Surrogate-model predictions

compound, theory, remark, result
Cmmm CdUO4(010) on I-42d AgInS2(110), ML-r²SCAN+rVV10, -, interface separation energy 0.62 J/m^2
MgCu₂(110) on top of AlInAs₂(112) [zincblende (110)], ML-r²SCAN+rVV10, this method failed a lab check: work of separation, interface separation energy 1.82 J/m^2
NbAs(001) on top of AgCl(100), ML-r²SCAN+rVV10, this method failed a lab check: work of separation, interface separation energy 1.96 J/m^2
Pa(101) on top of GeSb₂Te₄(0001), ML-r²SCAN+rVV10, this method failed a lab check: work of separation, interface separation energy 2.21 J/m^2
RuO₂(101) on top of Ga(001), ML-r²SCAN+rVV10, -, interface separation energy 1.72 J/m^2
FeRh(111) on top of CoSi(100), ML-r²SCAN+rVV10, -, interface separation energy 3.63 J/m^2
Fm-3m NiSi2(111) on Fddd BaAu2P4(001), ML-r²SCAN+rVV10, this method failed a lab check: work of separation, interface separation energy 1.61 J/m^2
Pnma LaInO3(100) on Fd-3m Mg2GeO4(110), ML-r²SCAN+rVV10, -, interface separation energy 3.01 J/m^2
rhombohedral GeTe(112̄0) on top of LiTa₃O₈(110), ML-r²SCAN+rVV10, -, interface separation energy 0.4 J/m^2
AgMg(110) on PtCoO2(01−12) (delafossite structure), ML-r²SCAN+rVV10, "this method has passed no lab check, and failed one on pairs that react", work of interfacial separation per unit area 2.2 J/m^2
InP(110) on top of CdCN₂(011̄2), ML-r²SCAN+rVV10, -, interface separation energy 0.47 J/m^2
Mo₂C(101) on top of NiB(010), ML-r²SCAN+rVV10, -, interface separation energy 3.76 J/m^2
triclinic HfZrO₄(001) [baddeleyite (001)] on top of NaH(100), ML-r²SCAN+rVV10, -, interface separation energy 0.88 J/m^2
Pnma PtSi(101) on P63/mcm Ti5Si3(10-11), ML-r²SCAN+rVV10, -, interface separation energy 3.76 J/m^2
film of Mo(110) on Al-terminated γ-LiAlO2-structured LiAlO₂(101), ML-r²SCAN+rVV10, this method failed a lab check: a work of adhesion's change between two substrates, work of interfacial separation per unit area 2.14 J/m^2
Co₂B(101) on top of AuSn₄(010), ML-r²SCAN+rVV10, -, interface separation energy 2.66 J/m^2
cubic C(100) on top of monoclinic BiVO₄(111̄), ML-r²SCAN+rVV10, -, interface separation energy 1.06 J/m^2
K(110) on top of LiZn(110), ML-r²SCAN+rVV10, -, interface separation energy 0.73 J/m^2
TaN(101̄1) [P6̄2m] on top of HgIn(011̄2), ML-r²SCAN+rVV10, -, interface separation energy 1.6 J/m^2
LiGa(110) on top of WSi₂(101), ML-r²SCAN+rVV10, -, interface separation energy 1.94 J/m^2
Th(110) on top of CaHCl(001), ML-r²SCAN+rVV10, this method failed a lab check: work of separation, interface separation energy 0.33 J/m^2
Nb₆C₅(111̄) on top of Hf₂Ge(211), ML-r²SCAN+rVV10, -, interface separation energy 3.76 J/m^2
Ag(100) on top of NiMnSb(111), ML-r²SCAN+rVV10, -, interface separation energy 2.27 J/m^2
La₂O₂S(0001) on top of LaNbO₄(110), ML-r²SCAN+rVV10, -, interface separation energy 0.9 J/m^2
Pnma LaInO3(100) on P-43m Cu3TaSe4(110), ML-r²SCAN+rVV10, -, interface separation energy 0.94 J/m^2
P42/mnm Ti2N(111) on Pmmn CrSBr(001), ML-r²SCAN+rVV10, this method failed a lab check: work of separation, interface separation energy 0.83 J/m^2
Gd₂BiO₂(001) on top of ScSi(111), ML-r²SCAN+rVV10, -, interface separation energy 1.78 J/m^2
P213 PdGa(110) on Fm-3m Cu(110), ML-r²SCAN+rVV10, -, interface separation energy 3.13 J/m^2
Na(110) on MoN(10−11) (δ-MoN structure), ML-r²SCAN+rVV10, "this method has passed no lab check, and failed one on pairs that react", work of interfacial separation per unit area 1.43 J/m^2
I41md NbP(101) on Fm-3m Co(111), ML-r²SCAN+rVV10, -, interface separation energy 3.77 J/m^2
In(001) on top of OsSb₂(110), ML-r²SCAN+rVV10, this method failed a lab check: work of separation, interface separation energy 1.43 J/m^2
film of La(001) on TaN-terminated ε-Fe2N-structured Ta₂N(101̄1), ML-r²SCAN+rVV10, "this method has passed no lab check, and failed one on pairs that react", work of interfacial separation per unit area 2.51 J/m^2